Surrogate-model predictions

Compound  Theory  Work of separation per unit area [J m-2]
NbIr(101) on Hf(10-11)  estimated r²SCAN+rVV10  4.4